Values estimated by a neural network for possibly hypothetical materials

crystal, space group, method, n(589 nm)
CsAgCaBr4, "P21/m, monoclinic", ML-r2SCAN+rVV10 shifted to the HSE06 gap, 1.84
KCuTe, "P63/mmc, hexagonal", ML-r2SCAN+rVV10 shifted to the HSE06 gap, 2.87